Machine-learning estimates, not calculations

ML-estimated r2SCAN+rVV10 gives Fd-3m ZrMo2 (111) on R-3m TlBiTe2 (01-12) (remark: this method failed a lab check: work of separation) an interface separation energy of 2.68 J/m². ML-estimated r2SCAN+rVV10 predicts that Pnma IrGe (011) on P6_3/mmc Ti (10-11) has an interface separation energy of 4.5 J/m². ML-estimated r2SCAN+rVV10 predicts that P6_3/mmc MnSb (10-10) on Cmcm ZrSi2 (021) has an interface separation energy of 1.73 J/m². ML-estimated r2SCAN+rVV10 gives P6/mmm BaAg5 (10-10) on C2/m TaSb2 (20-1) an interface separation energy of 1.64 J/m². ML-estimated r2SCAN+rVV10 predicts that Pa-3 FeS2(100) on P-31m SrSb2O6(10-12) has an interface separation energy of 0.98 J/m². ML-estimated r2SCAN+rVV10 predicts that R3m NiS (11-20) on Fm-3m Cs2GeF6 (111) (remark: this method failed a lab check: work of separation) has an interface separation energy of 0.22 J/m². ML-estimated r2SCAN+rVV10 predicts that P4_2/mnm RuO2 (100) on Pm-3m VIr3 (110) has an interface separation energy of 3.43 J/m². ML-estimated r2SCAN+rVV10 predicts that I4/mmm Gd2BiO2 (001) on P6_3/mmc WS2 (0001) (remark: this method failed a lab check: work of separation) has an interface separation energy of 1.86 J/m². ML-estimated r2SCAN+rVV10 predicts that Cmcm HfTe5 (010) on P-3m1 Nd2O2S (0001) (remark: this method failed a lab check: work of separation) has an interface separation energy of 0.34 J/m². ML-estimated r2SCAN+rVV10 predicts that Pm-3m TbMg(110) on I4/mmm Ba3In2O6(001) (remark: this method failed a lab check: work of separation) has an interface separation energy of 1.98 J/m². ML-estimated r2SCAN+rVV10 predicts that P6_3/mmc AuSn (10-11) on Cmcm Nb2B3 (010) has an interface separation energy of 3.01 J/m². ML-estimated r2SCAN+rVV10 gives Fm-3m ThGe(100) on P4/nmm CaHBr(001) (remark: this method failed a lab check: work of separation) an interface separation energy of 0.28 J/m². ML-estimated r2SCAN+rVV10 predicts that I-43m Pd16S7 (110) on Fm-3m Cu (111) has an interface separation energy of 2.71 J/m². ML-estimated r2SCAN+rVV10 predicts that Pmmn Cu3Al (100) on R-3m CsICl2 (01-12) (remark: this method failed a lab check: work of separation) has an interface separation energy of 0.87 J/m². ML-estimated r2SCAN+rVV10 gives Fm-3m ErAs (100) on P-3m1 Nd2O2Se (01-11) (remark: this method failed a lab check: work of separation) an interface separation energy of 1.14 J/m². ML-estimated r2SCAN+rVV10 predicts that P6/mmm BaAg5 (0001) on P-3m1 Cs2PtC2 (10-10) (remark: this method failed a lab check: work of separation) has an interface separation energy of 0.41 J/m².